Estimates for ideal, clean interfaces

orthorhombic Ti3B4(001)/bcc Mo(100) was studied in surrogate r2SCAN+rVV10, where its work of separation equals 6.61 J/m².
Within surrogate r2SCAN+rVV10, hexagonal NiSb(10-11)/hexagonal Zr5Al3C(10-10) is found to have a work of separation of 2.98 J/m².
Within surrogate r2SCAN+rVV10, α-Ga(111)/hexagonal Zn(0001) is found to have a work of separation of 1.2 J/m².
cubic LaNi2(100)/Chevrel-phase Mo3Te4(10-11) was studied in surrogate r2SCAN+rVV10, where its work of separation equals 2.07 J/m².
Within surrogate r2SCAN+rVV10, Fm-3m Rh(110) on Im-3m Ta(110) is found to have a work of separation of 6.13 J/m².
L12 CuAu3(111)/rhombohedral B13C2(0001) was studied in surrogate r2SCAN+rVV10, where its work of separation equals 2.87 J/m².
Within surrogate r2SCAN+rVV10, cubic CaS(100)/orthorhombic In4Se3(010) is found to have a work of separation of 0.34 J/m².
Within surrogate r2SCAN+rVV10, Fd-3m LuIr2(110) on Cmcm Gd3NbO7(100) (remark: this method failed a lab check: work of separation) is found to have a work of separation of 2.43 J/m².
Within surrogate r2SCAN+rVV10, α-Pt2Si(101)/orthorhombic YGe3(021) is found to have a work of separation of 2.3 J/m².
fcc Pt(100)/double perovskite Ca3WO6(10-1) was studied in surrogate r2SCAN+rVV10 (remark: this method failed a lab check: work of separation), where its work of separation equals 1.62 J/m².
Within surrogate r2SCAN+rVV10, cubic K2PtCl6(111)/cubic Li2S(111) is found to have a work of separation of 0.51 J/m².
the PbF2(111)–CuAu(101) interface was studied in surrogate r2SCAN+rVV10 (remark: this method failed a lab check: a work of adhesion's change between two substrates), where its work of separation equals 0.66 J/m².
thortveitite-type In2Si2O7(010)/trigonal BaMg2Bi2(0001) was studied in surrogate r2SCAN+rVV10, where its work of separation equals 2.08 J/m².
Within surrogate r2SCAN+rVV10, monoclinic ZrTe3(001)/tetragonal AuI(001) (remark: this method failed a lab check: work of separation) is found to have a work of separation of 0.22 J/m².
Within surrogate r2SCAN+rVV10, cubic YPd3(110)/monoclinic MnPS3(001) (remark: this method failed a lab check: work of separation) is found to have a work of separation of 1.33 J/m².
Within surrogate r2SCAN+rVV10, tetragonal YSi2(103)/hexagonal TiSe(10-10) is found to have a work of separation of 1.16 J/m².
trigonal SrMg2As2(0001)/cubic BaF2(111) was studied in surrogate r2SCAN+rVV10, where its work of separation equals 1.21 J/m².
Within surrogate r2SCAN+rVV10, tetragonal FePt(101)/hexagonal Ti(10-10) is found to have a work of separation of 4.93 J/m².
Within surrogate r2SCAN+rVV10, P-421c Pd4Se(001) on Pnnm CuSe2(010) is found to have a work of separation of 2.07 J/m².
Within surrogate r2SCAN+rVV10, Pm-3n Nb3Au(110) on Pm-3m SrMnO3(110) (remark: this method failed a lab check: work of separation) is found to have a work of separation of 3.9 J/m².
Within surrogate r2SCAN+rVV10, hexagonal Tm(10-10)/tetragonal Co2B(110) is found to have a work of separation of 4.38 J/m².
1T'-MoTe2(001)/orthorhombic W2C(111) was studied in surrogate r2SCAN+rVV10, where its work of separation equals 1.66 J/m².
Within surrogate r2SCAN+rVV10, hexagonal ZrB2(11-20)/tetragonal BaHI(001) (remark: this method failed a lab check: work of separation) is found to have a work of separation of 0.46 J/m².
Within surrogate r2SCAN+rVV10, CuPd(110) on C(001) (diamond structure) (remark: this method failed its lab check) is found to have a work of separation of 3.25 J/m².
Within surrogate r2SCAN+rVV10, cubic Sc3InN(100)/α-Cr2O3(10-11) (remark: this method failed a lab check: work of separation) is found to have a work of separation of 3.82 J/m².
Within surrogate r2SCAN+rVV10, fcc Pt(110)/hexagonal WN(0001) is found to have a work of separation of 5.96 J/m².
α-BiNbO4(010)/monoclinic Nb2O5(100) was studied in surrogate r2SCAN+rVV10, where its work of separation equals 0.62 J/m².
orthorhombic RuB2(110)/rhombohedral NaHF2(01-12) was studied in surrogate r2SCAN+rVV10 (remark: this method failed a lab check: work of separation), where its work of separation equals 0.69 J/m².
orthorhombic BaAg2(011)/cubic HfRu(100) was studied in surrogate r2SCAN+rVV10, where its work of separation equals 2.37 J/m².
P63/mcm Ti5Si3(10-10) on I41md NbP(103) was studied in surrogate r2SCAN+rVV10, where its work of separation equals 3.88 J/m².
Within surrogate r2SCAN+rVV10, R-3m MoB2(01-12) on Fm-3m LaSb(100) is found to have a work of separation of 1.87 J/m².
Within surrogate r2SCAN+rVV10, Cmcm CrB(111) on P42/ncm AuBr(001) (remark: this method failed a lab check: work of separation) is found to have a work of separation of 0.49 J/m².